Estimated by a model fitted to DFT

compound, theory, remark, result
hexagonal NbAu2 (10-11)/cubic NbO (100) stack, ML-estimated r²SCAN+rVV10, -, ideal work of separation (W_sep) 3.54 J/m²
cubic Pt (111)/cubic NbIr3 (100) stack, ML-estimated r²SCAN+rVV10, -, ideal work of separation (W_sep) 5.67 J/m²
cubic Mo3Ga (110)/cubic Co2FeSi (110) stack, ML-estimated r²SCAN+rVV10, -, ideal work of separation (W_sep) 5.54 J/m²
Im-3m Mo(110) on Cmcm Sr2Ta2O7(010), ML-estimated r²SCAN+rVV10, this method failed a lab check: work of separation, ideal work of separation (W_sep) 1.14 J/m²
P42/nmc Nb4O5(100) on Fd-3m PrPt2(110), ML-estimated r²SCAN+rVV10, -, ideal work of separation (W_sep) 3.4 J/m²
hexagonal Co (0001)/cubic Cu3Au (111) stack, ML-estimated r²SCAN+rVV10, -, ideal work of separation (W_sep) 3.28 J/m²
Pbcn W2C(010) on C2/m Nb2Se(100), ML-estimated r²SCAN+rVV10, -, ideal work of separation (W_sep) 3.21 J/m²
tetragonal LaCuOS (001)/tetragonal Ba2SnO4 (001) stack, ML-estimated r²SCAN+rVV10, -, ideal work of separation (W_sep) 1.5 J/m²
Pm-3m Sr3SnO(100) on I4/mcm Ni2B(211), ML-estimated r²SCAN+rVV10, -, ideal work of separation (W_sep) 2.24 J/m²
orthorhombic NbB (001)/tetragonal InGaSb2 (112) [zincblende (110)] stack, ML-estimated r²SCAN+rVV10, this method failed a lab check: work of separation, ideal work of separation (W_sep) 1.99 J/m²
Sr-ended cubic perovskite-type SrVO3 (001) with a Ce (111) overlayer, ML-estimated r²SCAN+rVV10, "this method has passed no lab check, and failed one on pairs that react", separation work 1.53 J/m²
cubic YZn (111)/cubic Rh (111) stack, ML-estimated r²SCAN+rVV10, -, ideal work of separation (W_sep) 4.1 J/m²
P6/mmm YB2(11-20) on R-3m Bi2Te2Se(0001), ML-estimated r²SCAN+rVV10, this method failed a lab check: work of separation, ideal work of separation (W_sep) 1.27 J/m²
orthorhombic AuSn4 (001)/tetragonal HfH2 (101) stack, ML-estimated r²SCAN+rVV10, -, ideal work of separation (W_sep) 1.36 J/m²
Sn-ended 211 MAX-type Ti2SnC (0001) with a Ni (111) overlayer, ML-estimated r²SCAN+rVV10, "this method has passed no lab check, and failed one on pairs that react", separation work 3.44 J/m²
hexagonal Zn (10-10)/rhombohedral SmSI (0001) stack, ML-estimated r²SCAN+rVV10, this method failed a lab check: work of separation, ideal work of separation (W_sep) 0.35 J/m²
tetragonal Hf2Si (211)/rhombohedral RbNdS2 (0001) stack, ML-estimated r²SCAN+rVV10, this method failed a lab check: work of separation, ideal work of separation (W_sep) 0.32 J/m²
cubic HoMg (110)/orthorhombic ZrO2 (100) stack, ML-estimated r²SCAN+rVV10, this method failed a lab check: work of separation, ideal work of separation (W_sep) 2.01 J/m²
HfO2 (010) (Pbca)/cubic SrCl2 (110) stack, ML-estimated r²SCAN+rVV10, -, ideal work of separation (W_sep) 0.91 J/m²
Fm-3m Au(100) on Fdd2 Ba3P4(010), ML-estimated r²SCAN+rVV10, this method failed a lab check: work of separation, ideal work of separation (W_sep) 1.35 J/m²
tetragonal Ta2Si (112)/cubic BaF2 (111) stack, ML-estimated r²SCAN+rVV10, this method failed a lab check: work of separation, ideal work of separation (W_sep) 0.87 J/m²
cubic ScB12 (111)/trigonal BaMg2P2 (0001) stack, ML-estimated r²SCAN+rVV10, this method failed a lab check: work of separation, ideal work of separation (W_sep) 1.63 J/m²
trigonal Sc2C (0001)/cubic ThRh3 (111) stack, ML-estimated r²SCAN+rVV10, -, ideal work of separation (W_sep) 3.38 J/m²
Pmc21 ScAlN2(110) [wurtzite (10-10)] on F-43m InP(110), ML-estimated r²SCAN+rVV10, -, ideal work of separation (W_sep) 1.09 J/m²